## orthorhombic La2CoPb (Pnma, No. 62), Pb and Co on each other's sites, charge: 0
ML-r²SCAN+rVV10 results
energy to exchange two nearby atoms: 1.47 eV